Machine-learning estimates (not simulated directly).

| Formula | Space group | Method | Resistivity at 300 K [μΩ cm] |
|---|---|---|---|
| Ca9Cr9W16N17 | Pn-3m | ML-DFT-PBEsol | 59 |
| ZrSc2PbN | Cmcm | ML-DFT-r2SCAN | 43.2 |
| Pb2Er3Te6 | C2/m | ML-DFT-r2SCAN | 70 |
| YZr2Sc2Mo4N9 | P-43m | ML-PBEsol + spin-orbit coupling | 71 |
| LiPd2Bi | Fm-3m | ML-DFT-r2SCAN | 20.9 |
| NiBSb2 | P-4m2 | ML-DFT-PBEsol | 17.8 |
| La3IrPt2Sn3 | P-62m | ML-PBEsol + spin-orbit coupling | 40.8 |
| Pt5ZnGe | P4/mmm | ML-PBEsol + spin-orbit coupling | 22.5 |
| MnSn2Se4 | R-3m | ML-DFT-PBEsol | 109 |
| Zr3Be4Cu3Pd3 | Pnma | ML-DFT-r2SCAN | 71 |
| LiY3Ti9N7 | Pnnm | ML-DFT-r2SCAN | 67 |
| Co5Si9P | P-1 | ML-DFT-r2SCAN | 21.7 |
| SrSnGe3 | R-3m | ML-DFT-r2SCAN | 55 |
| LiAu3Ga | P2_1/m | ML-DFT-r2SCAN | 14.4 |
| Pd2Sn8Sb | P1 | ML-DFT-r2SCAN | 51 |
| Ta2Cr3Cu | P6_3/mmc | ML-DFT-r2SCAN | 68 |